Neural-network predictions for known or invented materials (not calculations).

## InN (space group P6_3mc, #186), Sn dopant on an In site
ML-hybrid DFT (HSE06) results
remark: further charges may be stable
transition level above valence band (+1/0): 0.6 eV

## Ba2MgGe2O7 (space group P-421m), N on O's site
ML-hybrid DFT (HSE06) results
remark: further charges may be stable
transition level above valence band (+1/0): 0.8 eV

## TiInSr2S5 (space group Cmc2_1, #36), S on the Sr site
ML-r²SCAN+rVV10 with HSE06 band edges results
remark: further charges may be stable
transition level above valence band (+1/0): 0.5 eV

## Al2InP3 (space group Cc, #9), Al self-interstitial
ML-r²SCAN+rVV10 with HSE06 band edges results
remark: further charges may be stable
transition level above valence band (+1/0): 2.3 eV

## Cs3B2P3 (space group P21/m), interstitial Cs
ML-hybrid DFT (HSE06) results
remark: further charges may be stable
transition level above valence band (+1/0): 2.2 eV

## HfSe3 (space group P2_1/m, #11), Br dopant on a Se site
ML-r²SCAN+rVV10 with HSE06 band edges results
remark: further charges may be stable
transition level above valence band (+1/0): 0.9 eV

## HgCuAgGeS4 (space group I-4, #82), La dopant on a Hg site
ML-r²SCAN with HSE06 band edges results
remark: further charges may be stable
transition level above valence band (+1/0): 1.0 eV

## AgC3O5N5 (space group P2_1/c, #14), O vacancy
ML-hybrid DFT (HSE06) results
remark: further charges may be stable
transition level above valence band (+1/0): 0.4 eV